Estimated by a model fitted to DFT

According to ML-estimated HSE06, F in place of one O atom paired with a P_O substitution in α-Al2O3 in R-3c (remark: shallow levels aren't counted) has a +1/0 level, VBM-referenced of 3.17 eV.
At the ML-HSE06 level, the B-on-Si substitution as a nearest neighbour of Zn on the Si sublattice in β-Si3N4 (remark: shallow levels aren't counted) shows a thermodynamic charge transition level (+1/0) from the valence band of 0.04 eV.
At the ML-HSE06 level, the first-neighbour pair formed by one Al atom in place of a host Si atom and Sc on the C sublattice in 4H-SiC in P63mc (remark: shallow levels aren't counted) shows a -1/-2 level, VBM-referenced of 2.67 eV.
At the surrogate HSE06 level, interstitial H next to interstitial Na in alpha-BeO (remark: shallow levels aren't counted) shows a transition level for +2/0 relative to the VBM of 4.54 eV.